Q: What does ML-DFT (r2SCAN) give for Sr7SmNi21H27 (Cmmm) (remark: 4f moments left out)?
A: The lead of parallel spins over the best other order is -3 meV per magnetic atom.